formula  space group  theory  result
triclinic RaAg8Br4F6  P-1, #2  ML-r2SCAN shifted to the HSE06 gap  birefringence at 589 nm 0.111
orthorhombic Rb2CaAgPbF7  C222, #21  ML-r2SCAN + spin-orbit coupling  valence spin splitting 3.37 meV